Surrogate-model predictions

{"compound": "Na(110) in contact with Sr-terminated cubic perovskite-type SrVO3(001)", "method": "estimated r²SCAN+rVV10", "remark": "this method has passed no lab check, and failed one on pairs that react", "reversible work per unit area to separate the interface into two free surfaces [J m-2]": 0.46}
{"compound": "ScS(100) (Fm-3m)/TiC(100) (Fm-3m) stack", "method": "estimated r²SCAN+rVV10", "work per unit area to separate the interface into two free surfaces [J m-2]": 1.32}
{"compound": "CuInO2(01-12) (R-3m)/NaLuS2(0001) (R-3m) stack", "method": "estimated r²SCAN+rVV10", "work per unit area to separate the interface into two free surfaces [J m-2]": 0.5}
{"compound": "TaN(100) (Fm-3m)/PrOBr(001) (P4/nmm) stack", "method": "estimated r²SCAN+rVV10", "remark": "this method failed a lab check: work of separation", "work per unit area to separate the interface into two free surfaces [J m-2]": 0.45}